Surrogate-model predictions

We ran ML-HSE06 on the B_Si-P_N pair in β-Si3N4 (remark: shallow levels aren't counted) and found that its 0/-1 level relative to the VBM is 2.03 eV.
We ran surrogate HSE06 on Be on Si's site next to interstitial Li in 4H-SiC (remark: shallow levels aren't counted) and found that its 0/-1 level, VBM-referenced is 0.49 eV.
When a nearest-neighbor pair of a V_Hf vacancy and a Lu atom occupying a Hf site in polar orthorhombic HfO2 (space group Pca21) is calculated with estimated HSE06 (remark: shallow levels aren't counted), the transition level above valence band (-3/-5) is 2.18 eV.
We ran ML-estimated HSE06 on a nearest-neighbor pair of an O atom at an interstitial site and Ag at a La site in hexagonal La2O3 (remark: shallow levels aren't counted) and found that its +1/0 level, VBM-referenced is 0.85 eV.
When the C_O-Nb_Si complex in α-quartz SiO2 is calculated with estimated HSE06 (remark: shallow levels aren't counted), the transition level above valence band (0/-1) is 4.54 eV.
We ran estimated HSE06 on B at an In site next to Nb replacing an In atom in bixbyite In2O3 (space group Ia-3) (remark: shallow levels aren't counted) and found that its ε(+3/+2) above the valence band maximum is 0.15 eV.
When a nearest-neighbor pair of Si in place of one Al atom and Cl at a N site in wurtzite AlN is calculated with surrogate HSE06 (remark: shallow levels aren't counted), the thermodynamic +3/+1 level above the valence band is 3.44 eV.
When an empty Ga lattice site with a vacancy left by a missing Ga atom as its nearest neighbour in wurtzite GaN (space group P63mc) is calculated with estimated HSE06 (remark: shallow levels aren't counted), the -2/-3 level, VBM-referenced is 2.5 eV.
When a defect pair of vanadium at an interstitial site and a sulfur-on-molybdenum antisite in molybdenite (MoS2) (space group P6_3/mmc) is calculated with ML-HSE06 hybrid DFT (remark: shallow levels aren't counted), the donor level (0/+) above Ev is 0.67 eV.
We ran surrogate HSE06 on the Mo_W-Re_W complex in 2H-WS2 (space group P63/mmc) (remark: shallow levels aren't counted) and found that its energy of the +1/0 transition above the valence band top is 1.01 eV.
We ran ML-estimated HSE06 on an extra, interstitial Li atom beside substitutional Mo on the Be sublattice in wurtzite BeO (remark: shallow levels aren't counted) and found that its ε(0/-1) above the valence band maximum is 7.16 eV.
We ran ML-predicted HSE06 on a complex of Cu replacing a Ti atom and Te substituting for O in tetragonal SrTiO3 (remark: shallow levels aren't counted) and found that its +5/+3 ionization level above the VBM is 0.82 eV.